Machine-learning estimates, not calculations

I on O's site next to Lu on Ga's site in β-Ga2O3 was studied in estimated HSE06, where its neutral-state association energy equals -0.06 eV.